an ML model of a learned potential predicts that amorphous 82.5SiO2·13Ta2O5·4.5MgO has a density of 3.35 g/cm^3.
an ML model of a learned potential gives a-Ge5Si6Te89 a density of 5.46 g/cm^3.
an ML model of a learned potential gives a-Ga18Te59Se23 a density of 5.28 g/cm^3.
an ML model of a learned potential gives a-Ge9Se84S7 a density of 3.89 g/cm^3.